formula	space group	functional	estimated E_gap [eV]
Zr2O3Te	Pca21	ML-r2SCAN+rVV10	1.14